Estimated by a model fitted to DFT

Task: estimate the surrogate r²SCAN+rVV10 result for BAs(110) with a body-centered cubic W(100) overlayer (remark: this method failed a lab check: work of separation).
Answer: work of separation 3.92 J m-2

Q: What does surrogate r²SCAN+rVV10 give for hexagonal BN(0001) with a MgAl2Se4(0001) overlayer?
A: The work of separation is 0.29 J m-2.

Q: What does surrogate r²SCAN+rVV10 give for YN(100) with an AgGaSe2(110) overlayer?
A: The work of separation is 0.68 J m-2.

Q: What does surrogate r²SCAN+rVV10 give for cubic ZnS(100) with a LaNi2(100) overlayer (remark: this method failed a lab check: work of separation)?
A: The work of separation is 2.49 J m-2.

Q: What does surrogate r²SCAN+rVV10 give for P6/mmm NbAu2(10-11) on P4/nmm LaOBr(001) (remark: this method failed a lab check: work of separation)?
A: The work of separation is 0.59 J m-2.

Q: What does surrogate r²SCAN+rVV10 give for TiAl(101) on IrO2(110) (rutile structure) (remark: this method has passed no lab check, and failed one on pairs that react)?
A: The work of separation is 4.64 J m-2.

Q: What does surrogate r²SCAN+rVV10 give for Ca3BiN(110) with a trigonal SiO2(10-11) overlayer?
A: The work of separation is 2.11 J m-2.

Q: What does surrogate r²SCAN+rVV10 give for LiPd(0001) with a Cu3Al(001) overlayer?
A: The work of separation is 3.01 J m-2.